{"formula": "MgSiN₂", "sg": "Pca2₁", "xc": "ML-r2SCAN+rVV10", "isotopically pure average lattice thermal conductivity at 300 K (r2SCAN, BTE) [W/m-K]": 52}
{"formula": "La₂PdGa₇", "sg": "P4mm", "case": "(0 0 1) surface plane", "xc": "ML-GGA-PBEsol", "work function φ [eV]": 3.5}
{"formula": "IrS₂", "sg": "Pnma", "case": "nitrogen on the sulfur site (NS), at the allowed chemical potentials that minimize its formation energy", "xc": "ML-r2SCAN with HSE06 band edges", "remark": "further charges may be stable", "formation energy with the Fermi level at midgap [eV]": 2.9}
{"formula": "Ge/AlₓGa₁₋ₓP (x = 0.3125) heterostructure on a (001) In₀.₄₃₇₅Ga₀.₅₆₂₅P substrate", "xc": "ML-HSE06 + spin-orbit coupling", "remark": "this method failed a lab check", "valence band step from Al₀.₃₁₂₅Ga₀.₆₈₇₅P to Ge [eV]": 1.1}
{"formula": "AuGeAs", "sg": "C2", "case": "indium on the arsenic site (InAs), at the allowed chemical potentials that minimize its formation energy", "xc": "ML-r2SCAN with HSE06 band edges", "remark": "further charges may be stable", "formation energy with the Fermi level at midgap [eV]": 1.3}
{"formula": "amorphous SiO₂–HfO₂ dielectric stack incorporating a layer of Zr–Mo–O with cation fractions of 75% Zr and 25% Mo", "xc": "ML-r²SCAN", "remark": "a learned potential made the glass; this method failed a lab check; the HfO2 is largely crystalline", "threshold voltage shift [V]": -0.14}
{"formula": "Ba₃Zr₈ZnPb₇O₂₇", "sg": "P1", "xc": "ML-HSE06, on the structure from r2SCAN+U", "electronic contribution to the dielectric constant": 5.0}
{"formula": "amorphous SiO₂–HfO₂ dielectric stack incorporating a layer of Ga–Rb–O with cation fractions of 75% Ga and 25% Rb", "xc": "ML-r²SCAN", "remark": "a learned potential made the glass; this method failed a lab check; the HfO2 is largely crystalline", "threshold voltage shift [V]": -0.56}
{"formula": "BaCa₅YBi₂AlO₆", "sg": "Cmcm", "xc": "ML-r²SCAN", "electron band mass [m0]": 0.6}
{"formula": "V₅Ni₁₂", "sg": "R3̄m", "xc": "ML-r²SCAN", "predicted band gap [eV]": 0.0}
{"formula": "Ni11Si5", "sg": "Pm-3m", "xc": "ML-r²SCAN", "modulus of rigidity [GPa]": 71}
{"formula": "film of CoIn on a-HfO₂", "xc": "ML-r²SCAN", "remark": "a learned potential made the glass; this method failed a lab check", "Φm,eff [eV]": 4.0}